# Properties predicted by machine learning for possibly hypothetical materials (not first-principles results)

According to ML-r²SCAN with hybrid band edges, La0.9In0.1O1.5/InGaAs2 (remark: a learned potential made the glass; this method failed a lab check) has a conduction-band offset ΔE_c (insulator minus the semiconductor) of 2.4 eV.
According to ML-r²SCAN with hybrid band edges, Ho0.7B0.3O1.5/Si (remark: a learned potential made the glass; this method failed a lab check; 4f levels left out) has a conduction-band offset ΔE_c (insulator minus the semiconductor) of 2.0 eV.
At the ML-r²SCAN with hybrid band edges level, Sc0.8Ta0.2O1.03N0.44/4H-SiC (remark: a learned potential made the glass; this method failed a lab check) shows a conduction-band offset ΔE_c (insulator minus the semiconductor) of -0.1 eV.
According to ML-r²SCAN with hybrid band edges, LaTaO4/In2AsP (remark: a learned potential made the glass; this method failed a lab check) has a conduction-band offset ΔE_c (insulator minus the semiconductor) of 2.8 eV.
According to ML-r²SCAN with hybrid band edges, amorphous Hf0.6P0.4O1.6N0.4 on GaN (remark: a learned potential made the glass; this method failed a lab check) has a conduction-band offset ΔE_c (insulator minus the semiconductor) of 2.5 eV.
At the ML-r²SCAN with hybrid band edges level, B0.8Zn0.2O1.4/GaN (remark: a learned potential made the glass; this method failed a lab check) shows a conduction-band offset ΔE_c (insulator minus the semiconductor) of 3.4 eV.
According to ML-r²SCAN with hybrid band edges, Ta0.8Nd0.2O2.3/Si (remark: a learned potential made the glass; this method failed a lab check; 4f levels left out) has a conduction-band offset ΔE_c (insulator minus the semiconductor) of 0.9 eV.
At the ML-r²SCAN with hybrid band edges level, Sc0.7Mg0.3O0.82N0.35/4H-SiC (remark: a learned potential made the glass; this method failed a lab check) shows a conduction-band offset ΔE_c (insulator minus the semiconductor) of 0.1 eV.